Pd [Fm-3m, cubic], Sn in dilute solid solution; ML-DFT-r2SCAN; enthalpy of solution from the pure element -2.04 eV
Na5Ca2Bi(PO4)4 [Cc]; ML-DFT-r2SCAN; shear modulus G 33.7 GPa
La2FeAg [P2/m, monoclinic]; ML-DFT-r2SCAN; estimated E_g 0.00 eV
Ru3PdIn4 [Im-3m, cubic]; ML-DFT-PBEsol; room-temperature resistivity 7.2 μΩ cm
amorphous SiSrLaOxNy (Si:Sr:La = 90:7:3, O:N = 72:28); ML-DFT-r2SCAN (remark: a learned potential made the glass); formation energy per atom -2.36 eV/atom
Te2H6O6Ni [P2_1/c, monoclinic]; ML-r2SCAN+rVV10; hole eff. mass 5.2 mₑ
Ta7Sb2O [I4/mmm, tetragonal]; ML-DFT-r2SCAN; compression modulus 97 GPa
CaBi2O4 [Cc, monoclinic]; ML-DFT-r2SCAN; estimated E_g 2.48 eV
Al5Au4Zn2 [C2/m, monoclinic]; ML-DFT-r2SCAN; formation energy -0.29 eV/atom
NbS4I [C2/c, monoclinic]; ML-rev-vdW-DF2; estimated E_g 0.00 eV
Al3In6Sb3As8P4 [P-1, triclinic], (02-1) surface; ML-DFT-r2SCAN; γ_surf 0.58 J m-2
Sr3Ge2P4 [C2/c, monoclinic], vacant phosphorus site (VP); ML-r2SCAN with HSE06 band edges (remark: further charges may be stable); acceptor ionization energy (0/-1) 1.45 eV
HfTa4Pd [P21/c]; ML-DFT-r2SCAN; estimated E_g 0.00 eV
Ca2BiIrO8 [Cmmm, orthorhombic], (101) surface; ML-DFT-r2SCAN; ionization potential (IP) 5.96 eV
YAu3S3 [R-3c, rhombohedral], at 300 K; ML-r2SCAN+rVV10; isotope-pure lattice thermal conductivity (LTC) 1.46 W m⁻¹ K⁻¹
Li15Br12ClF2 [Pnn2, orthorhombic]; ML-DFT-r2SCAN; compression modulus 23.3 GPa
C18H17FO2S [P-1, triclinic]; ML-r2SCAN+rVV10; effective mass of electrons 7.6 mₑ
Rh2Bi [Pnma], (210) surface; ML-r2SCAN+rVV10; γ_surf 1.29 J m-2
Zn [P6_3/mmc, hexagonal], Pt in dilute solid solution; ML-DFT-r2SCAN; enthalpy of solution from the pure element -0.97 eV
Sc2CuZn16 [R3m, rhombohedral]; ML-DFT-r2SCAN; room-temperature resistivity 22.0 μΩ cm
LiTaO3 [R3c, rhombohedral], substitutional fluorine on the oxygen site (FO), in the growth that favours it most; ML-r2SCAN with HSE06 band edges (remark: further charges may be stable); formation energy for E_F in the middle of the band gap -1.13 eV
AgMg(110) on top of B-terminated ZrB2(0001); ML-r2SCAN+rVV10 (remark: this method failed a lab check); work of separation W_sep 3.39 J m-2
Er3Si5 on diamond(001); ML-r2SCAN with HSE06 band edges (remark: this method failed a lab check; 4f levels left out); φ_Bn 4.38 eV
MgTiO3 [R-3], Mg migration by the interstitial mechanism, charge: 2, path: the easiest; ML-r2SCAN on a learned potential's paths; migration barrier 2.17 eV
I41md NbP(101) on P63mc MgTe(10-10); ML-r2SCAN+rVV10 with HSE06 band edges (remark: this method failed a lab check); φ_Bn 1.48 eV
Sr3CaCoO6 [R-3c, rhombohedral]; ML-HSE06, on the structure from r2SCAN+U; high-frequency dielectric constant 4.30
C10H7NS [P-1]; ML-DFT-HSE06; estimated E_g 3.28 eV
PbZr0.75Ti0.25O3/SrZrO3 on BaSnO3(001); an ML model of a dielectric-dependent hybrid+SOC (remark: this method failed a lab check); valence band offset of PbZr0.75Ti0.25O3 with respect to SrZrO3 1.25 eV
RbNaCoMnSe3 [C2/m, monoclinic]; ML-r2SCAN+rVV10; hole eff. mass 3.5 mₑ
Rb14Na7SbPb7Cl38 [P2_1, monoclinic]; ML-r2SCAN+rVV10; formation energy -1.93 eV/atom
Fe(110) on LaGaO3(120) (orthorhombic perovskite structure); ML-r2SCAN+rVV10 (remark: this method failed a lab check); work of separation W_sep 1.86 J m-2
CdBiZnVO6 [Pnma, orthorhombic], (100) surface; ML-DFT-r2SCAN; ionization potential (IP) 6.86 eV